We used a machine-learned model to estimate what the named method would give for every value below; these are not calculations or measurements. Some random noise has been added.

For Se substituting for Si at the interface of Ca5Ge3 on Si(001) (remark: an idealized interface), the ML-DFT (r2SCAN) segregation energy (dopant energy at the best interface site minus that inside the semiconductor) is -2.8 eV.
With exchange and correlation described by ML-hybrid DFT (HSE06), the pair binding energy for neutral defects (> 0 is attractive) for a pair made of a substitutional Br impurity at the S site and a substitutional H impurity at the S site in 2H-tungsten(IV) sulfide (P63/mmc, no. 194) is about 1.3 eV.
If you need the film-substrate work of separation (including relaxation, with the impurity remaining on the surface where it is more stable) for Cu(111)/B-terminated aluminium diboride-structured ZrB2(0001) with H at a coverage of 0.08 ML between film and substrate (remark: not checked against measurements), ML-DFT (r2SCAN) gives 2.90 J/m^2.
Here the segregation energy (minimum dopant energy over interface sites minus its energy within the semiconductor) for Al on a host lattice site at the interface between VSi2 (CrSi2 type) and Si(110) (remark: an idealized interface) is given by ML-DFT (r2SCAN) as -1.2 eV.
The pair binding energy (neutral defects, > 0 is attractive) for the Ta(i)-Te(Ge) associate in diamond-cubic Ge, according to ML-hybrid DFT (HSE06), is about 0.6 eV.
The ML-DFT (r2SCAN) result for the best-site segregation energy of an interface between Sc5Si3 and Si(111) containing interstitial Ru (remark: an idealized interface) is -3.39 eV.
We report the ML-DFT (r2SCAN) interface segregation energy (referenced to the dopant inside the semiconductor, negative if the best interface site attracts it) for In on the Si sublattice at an interface site in the a-In0.8Nb0.2O1.7/Si(001) stack (remark: an idealized interface; a learned potential made the glass) as about -0.9 eV.
The ML-hybrid DFT (HSE06) value of the incremental interstitial binding energy for a dopant-vacancy complex of composition Al3V in diamond-cubic Ge with the Cr_i defect attached (remark: all defects neutral) is about 2.32 eV.
[ML-DFT (r2SCAN)] The dopant segregation energy (best interface site relative to the semiconductor interior, negative if the interface is preferred) for the Cr_i defect at an interface site in the Ir2Si (Co2Si type)/Ge(110) stack (remark: an idealized interface) is about -2.57 eV.
Within the ML-hybrid DFT (HSE06) approximation, the binding energy of the complex (neutral defects, > 0 is attractive) for the W-P pair (W_Si–P_Ge) in zinc-blende Si0.5Ge0.5 (F-43m, No. 216, alloy in an ordered configuration) takes the value 1.8 eV.
ML-DFT (r2SCAN) puts the film-substrate work of separation (including relaxation, with the impurity remaining on the surface where it is more stable) for the AgMg(110)/fluorite-structured CoSi2(111) interface after the addition of N at a dose of 4.9e14 cm^-2 (remark: not checked against measurements) at about 2.2 J/m^2.
Within ML-DFT (r2SCAN), the separation energy per unit area (after relaxation, impurity kept on the side that minimizes the energy) for a film of Ta(110) on Co2Si-structured Ni2Si(100) with an amount of H equivalent to 0.20 ML at the interface (remark: not checked against measurements) comes to 3.55 J/m^2.
With the ML-DFT (r2SCAN) functional, the interface segregation energy (referenced to the dopant inside the semiconductor, negative if the best interface site attracts it) for an interstitial H atom at the interface between Li and Si(001) (remark: an idealized interface) works out to -1.87 eV.
Density functional theory with ML-DFT (r2SCAN) puts the segregation energy (best interface site versus semiconductor bulk, negative values favour pile-up) for Sb on Ge(001) with one Bi atom in place of a host Ge atom at the interface (remark: an idealized interface) at -1.6 eV.
